Calculated results with some random noise added

## monoclinic HfO2, Ca on Hf's site next to W on Hf's site
approximate HSE06 results
transition level above valence band (0/-1): 3 eV

## α-Al2O3, first-neighbour pair formed by C substituting for O and a vacancy on the O sublattice
approximate HSE06 results
remark: C_O–v_O(+6) can rearrange into a lower defect; the host may rearrange around C_O–v_O(+6); C_O–v_O(+6) may not be converged; C_O–v_O(+5) can rearrange into a lower defect; C_O–v_O(+5) may not be converged
location of ε(+6/+5) above the valence band edge: 0.41 eV

## baddeleyite (ZrO2), vacancy on the O site next to a V_Zr vacancy
approximate HSE06 results
remark: the host may rearrange around v_O–v_Zr(0)
ε(0/-2) − E_V: 1.89 eV

## β-Si3N4, C occupying one Si site paired with a vacancy left by a missing N atom at nearest-neighbour distance
approximate HSE06 results
remark: C_Si–v_N can rearrange into a lower defect
E(0/-1) − E_VBM: 3.41 eV

## Hf0.5Zr0.5O2 in hafnia's polar orthorhombic form, with Hf and Zr in alternate (001) planes, C on O's site next to a vacancy of O
approximate HSE06 results
remark: the host may rearrange around C_O–v_O(+6); C_O–v_O(+6) may not be converged
location of ε(+6/+3) above the valence band edge: 3.05 eV

## α-quartz SiO2, first-neighbour pair formed by an extra O atom between lattice sites and an interstitial O atom
approximate HSE06 results
transition level above valence band (0/-1): 4 eV